Estimated by a model fitted to DFT

Q: What does surrogate r2SCAN+rVV10 give for the tetragonal TiAl(001)/cubic Ca(111) interface?
A: The work of separation is 1.92 J/m².

Q: What does surrogate r2SCAN+rVV10 give for Pn-3m Cu2O(111) on R-3m GaGeTe(0001)?
A: The work of separation is 0.61 J/m².

Task: estimate the surrogate r2SCAN+rVV10 result for C2/m CuAl(10-1) on Cmcm CrB(111).
Answer: work of separation 3.02 J/m²

Task: estimate the surrogate r2SCAN+rVV10 result for the cubic ZrC(100)/monoclinic Cu$_{6}$Sn$_{5}$(001) interface.
Answer: work of separation 2 J/m²

Q: What does surrogate r2SCAN+rVV10 give for Pm-3m YPd3(111) on Fd-3m ZnCr2O4(111) (remark: this method failed a lab check: work of separation)?
A: The work of separation is 2.33 J/m².

Task: estimate the surrogate r2SCAN+rVV10 result for the interface between CoAl(110) and X2 oxyorthosilicate-structured Y$_{2}$SiO$_{5}$(001) (remark: this method failed a lab check: a work of adhesion's change between two substrates).
Answer: work of separation 1.13 J/m²

Q: What does surrogate r2SCAN+rVV10 give for the orthorhombic TiGe$_{2}$(001)/tetragonal PdHg(110) interface?
A: The work of separation is 2.13 J/m².

Task: estimate the surrogate r2SCAN+rVV10 result for the interface between CuAu(101) and delafossite-structured PdCoO$_{2}$(01$\bar{1}$1) (remark: this method has passed no lab check, and failed one on pairs that react).
Answer: work of separation 1.77 J/m²

Task: estimate the surrogate r2SCAN+rVV10 result for the cubic HfRu(110)/β-TeO$_{3}$(10$\bar{1}$1) interface (remark: this method failed a lab check: work of separation).
Answer: work of separation 6.22 J/m²

Q: What does surrogate r2SCAN+rVV10 give for the body-centered cubic Nb(111)/AlB2-type ThNi$_{2}$(10$\bar{1}$0) interface?
A: The work of separation is 5.01 J/m².

Task: estimate the surrogate r2SCAN+rVV10 result for the hexagonal Zn(0001)/α-Co$_{2}$Si(100) interface.
Answer: work of separation 3.21 J/m²

Q: What does surrogate r2SCAN+rVV10 give for the 3C-Ag(111)/tetragonal Nb$_{3}$B$_{2}$(110) interface?
A: The work of separation is 2.89 J/m².

Q: What does surrogate r2SCAN+rVV10 give for the orthorhombic perovskite SrNbO$_{3}$(010)/tetragonal LaOBr(001) interface (remark: this method failed a lab check: work of separation)?
A: The work of separation is 0.87 J/m².

Q: What does surrogate r2SCAN+rVV10 give for the face-centered cubic Al(110)/tetragonal CuAlSe$_{2}$(110) interface (remark: this method failed a lab check: work of separation)?
A: The work of separation is 0.89 J/m².

Task: estimate the surrogate r2SCAN+rVV10 result for Fm-3m ScSb(100) on Fm-3m LaS(100).
Answer: work of separation 1.48 J/m²

Q: What does surrogate r2SCAN+rVV10 give for Pnma IrGe(001) on P212121 BaGeO3(001) (remark: this method failed a lab check: work of separation)?
A: The work of separation is 1.05 J/m².

Task: estimate the surrogate r2SCAN+rVV10 result for the body-centered cubic Nb(110)/C15 PrPt$_{2}$(100) interface.
Answer: work of separation 3.76 J/m²

Task: estimate the surrogate r2SCAN+rVV10 result for P63/mmc WS2(0001) on P63/mmc SrAgP(0001).
Answer: work of separation 0.8 J/m²

Task: estimate the surrogate r2SCAN+rVV10 result for the interface between Ru(0001) and CrB-structured VB(101) (remark: this method has passed no lab check, and failed one on pairs that react).
Answer: work of separation 4.8 J/m²

Task: estimate the surrogate r2SCAN+rVV10 result for the Mn5Si3-type Ti$_{5}$Si$_{3}$(0001)/hexagonal Tb(10$\bar{1}$1) interface.
Answer: work of separation 2.88 J/m²

Task: estimate the surrogate r2SCAN+rVV10 result for the cubic Sc$_{3}$InN(100)/monoclinic HfTe$_{3}$(001) interface.
Answer: work of separation 1.81 J/m²

Task: estimate the surrogate r2SCAN+rVV10 result for the hexagonal PtSb(10$\bar{1}$1)/zircon-type ZrSiO$_{4}$(100) interface (remark: this method failed a lab check: work of separation).
Answer: work of separation 0.7 J/m²

Task: estimate the surrogate r2SCAN+rVV10 result for the CrB-type NiB(111)/3C-Ag(110) interface.
Answer: work of separation 2.18 J/m²

Task: estimate the surrogate r2SCAN+rVV10 result for F-43m ZnSe(110) on P21/c Pb2O3(100).
Answer: work of separation 0.81 J/m²

Q: What does surrogate r2SCAN+rVV10 give for Pm-3m KTaO3(110) on Pnma Sr3SiO(100)?
A: The work of separation is 1.13 J/m².

Task: estimate the surrogate r2SCAN+rVV10 result for I4/mmm Y2BiO2(001) on I4/mmm Ba2ZnN2(110) (remark: this method failed a lab check: work of separation).
Answer: work of separation 1.44 J/m²

Task: estimate the surrogate r2SCAN+rVV10 result for the TiSi$_{2}$(010) (Fddd)/high-temperature BaGeO$_{3}$(001) interface (remark: this method failed a lab check: work of separation).
Answer: work of separation 0.93 J/m²

Task: estimate the surrogate r2SCAN+rVV10 result for the tetragonal ZrSiS(001)/monoclinic Cu$_{6}$Sn$_{5}$(001) interface.
Answer: work of separation 0.88 J/m²

Q: What does surrogate r2SCAN+rVV10 give for I4/mmm TiGa3(112) on Pm-3m RbAu(100) (remark: this method failed a lab check: work of separation)?
A: The work of separation is 1.16 J/m².

Task: estimate the surrogate r2SCAN+rVV10 result for P-6m2 TaN(10-10) on Fm-3m SrF2(110) (remark: this method failed a lab check: work of separation).
Answer: work of separation 0.51 J/m²

Q: What does surrogate r2SCAN+rVV10 give for Pmmn RuB2(110) on Fm-3m CaS(100) (remark: this method failed a lab check: work of separation)?
A: The work of separation is 0.92 J/m².

Task: estimate the surrogate r2SCAN+rVV10 result for the hexagonal Ti(0001)/cubic Ir$_{3}$Ge$_{7}$(110) interface.
Answer: work of separation 3.95 J/m²